Output of a DFT surrogate for real and hypothetical materials (not calculations):

| Formula | Symmetry | System | Theory | ΔE for site exchange of a nearby atom pair [eV] |
|---|---|---|---|---|
| Bi8 Te3 | R-3m | Bi and Te on each other's sites, charge: 0 | ML-DFT-r2SCAN | -0.02 |
| In1 Pt1 | Fd-3m | Pt and In on each other's sites, charge: 0 | ML-DFT-r2SCAN | 2.39 |
| barium orthostannate | Imma | Sn and Ba on each other's sites, charge: 0 | ML-DFT-r2SCAN | 3.53 |
| C1 Te1 Zr2 | R3m | Te and C on each other's sites, charge: 0 | ML-DFT-r2SCAN | 5.01 |
| potassium metavanadate | P4mm | V and K on each other's sites, charge: 0 | ML-DFT-r2SCAN | 4.68 |
| S5 Th2 | Pbcn | Th and S on each other's sites, charge: 0 | ML-r²SCAN+rVV10 | 7.16 |
| As4 Pd7 | P21212 | Pd and As on each other's sites, charge: 0 | ML-DFT-r2SCAN | 1.74 |
| Si5Ge8 | I-43m | Ge and Si on each other's sites, charge: 0 | ML-DFT-r2SCAN | -0.08 |
| Mg5 Pd6 Sc1 | P2/m | Sc and Pd on each other's sites, charge: 0 | ML-DFT-r2SCAN | 1.58 |
| Fe8 Hf1 Nb7 Pd48 | P1 | Pd and Nb on each other's sites, charge: 0 | ML-DFT-r2SCAN | 0.57 |
| Hg1 Se2 Zn1 | P-4m2 | Hg and Zn on each other's sites, charge: 0 | ML-r²SCAN+rVV10 | 0.01 |
| Mn7NiBi8 | P1 | Bi and Mn on each other's sites, charge: 0 | ML-DFT-r2SCAN | 1.39 |
| TiV2Mo5 | I4/mmm | Mo and Ti on each other's sites, charge: 0 | ML-DFT-r2SCAN | -0.14 |
| Ag1 Ba2 Mg3 Ni4 | P-4m2 | Mg and Ni on each other's sites, charge: 0 | ML-DFT-r2SCAN | 0.34 |
| Fe2 Mg1 | P63/mmc | Fe and Mg on each other's sites, charge: 0 | ML-DFT-r2SCAN | 1.18 |
| Ag8 H8 Ru1 | Fm-3m | Ag and Ru on each other's sites, charge: 0 | ML-DFT-r2SCAN | 1.04 |
| NaSb(PO4)2 | R-3 | Na and Sb on each other's sites, charge: 0 | ML-DFT-r2SCAN | 5.24 |
| Mn2 Po1 Sb1 | P-6m2 | Mn and Po on each other's sites, charge: 0 | ML-DFT-r2SCAN | 4.06 |
| Ge1 O1 S1 Se1 | R3m | Se and S on each other's sites, charge: 0 | ML-DFT-r2SCAN | -0.02 |
| La2Sc2Ni4Ge9 | P2 | Ni and Ge on each other's sites, charge: 0 | ML-DFT-r2SCAN | 0.94 |
| Mg2Si | Fm-3m | Mg and Si on each other's sites, charge: 0 | ML-DFT-r2SCAN | 4.33 |
| La5 Sb1 Si2 | I4/mcm | La and Sb on each other's sites, charge: 0 | ML-DFT-r2SCAN | 2.43 |
| Al2 B6 Ti1 | P6/mmm | B and Al on each other's sites, charge: 0 | ML-DFT-r2SCAN | 4.35 |
| Ni1 Te2 W1 | P63/mmc | Ni and W on each other's sites, charge: 0 | ML-DFT-r2SCAN | 3.19 |
| H20 Hf2 S10 Sc15 Zr3 | P3m1 | H and Sc on each other's sites, charge: 0 | ML-DFT-r2SCAN | 4.03 |
| Al2PAs | I-42d | As and P on each other's sites, charge: 0 | ML-r²SCAN+rVV10 | 0.07 |
| HfAl42Mo8 | R-3c | Hf and Al on each other's sites, charge: 0 | ML-DFT-r2SCAN | 1.12 |
| Rh1 Sb1 Te1 | Pca21 | Te and Sb on each other's sites, charge: 0 | ML-DFT-r2SCAN | 0.61 |
| Ag1 Hf1 Rb1 Te3 | P21/m | Rb and Hf on each other's sites, charge: 0 | ML-DFT-r2SCAN | 2.95 |
| Ag3 Ga3 Zn1 | P63/m | Ag and Ga on each other's sites, charge: 0 | ML-DFT-r2SCAN | 0.00 |
| As12 Cd2 Cu2 Mg3 Si6 | I222 | Cd and Cu on each other's sites, charge: 0 | ML-DFT-r2SCAN | 0.19 |
| Ga4InSb5 | R3m | In and Ga on each other's sites, charge: 0 | ML-r²SCAN+rVV10 | -0.11 |